{"compound": "cubic Ba2PdInO6 (1 1 0) surface", "space_group": "Fm-3m", "method": "ML-r²SCAN", "specific surface energy [J/m²]": 1.09}
{"compound": "monoclinic Zr3S", "space_group": "Cm", "method": "ML-r²SCAN", "predicted VBM–CBM gap [eV]": 0.00}
{"compound": "hexagonal GaIr3Si2", "space_group": "P6/mmm", "method": "ML-r²SCAN", "bulk elastic modulus [GPa]": 220}
{"compound": "amorphous SiO2/HfO2 with an oxide layer of 50% Sc and 50% Gd", "method": "ML-r²SCAN", "remark": "a learned potential made the glass; this method failed a lab check; the HfO2 is largely crystalline", "Vth change [V]": -0.294}
{"compound": "monoclinic zirconium molybdate (ZrMo2O8)", "space_group": "C2/m", "system": "H interstitial defect (H_i)", "method": "ML-DD-RSH-CAM", "remark": "further charges may be stable", "ε(0/1-) − E_v [eV]": 5.24}
{"compound": "rhombohedral In4SiRh3N2", "space_group": "R3", "system": "vacancy-mediated Rh self-diffusion, path: the easiest", "method": "ML-r2SCAN on a learned potential's paths", "migration energy [eV]": 2.25}
{"compound": "1L ZrNCl/Zn(0001)", "method": "ML-r2SCAN+rVV10 with HSE06 band edges", "remark": "this method failed a lab check", "n-type barrier height [eV]": 0.20}
{"compound": "tetragonal AlGaSnGe6Se11", "space_group": "I41/amd", "method": "ML-HSE06", "predicted VBM–CBM gap [eV]": 0.89}
{"compound": "LiZnInS3", "space_group": "Cm", "system": "Ti on Zn's site", "method": "ML-DD-RSH-CAM", "remark": "further charges may be stable", "ε(1+/0) − E_v [eV]": 2.64}
{"compound": "KSrNpO4", "space_group": "I4mm", "method": "ML-r²SCAN", "E_form [eV per atom]": -3.00}
{"compound": "InAs0.875Sb0.125/InP on GaAs(001)", "method": "ML-HSE06 + spin-orbit coupling", "remark": "this method failed a lab check", "VBO (InAs0.875Sb0.125 − InP) [eV]": 0.84}
{"compound": "trigonal SbSnTe", "space_group": "P3m1", "method": "ML-r²SCAN", "rigidity modulus [GPa]": 17.0}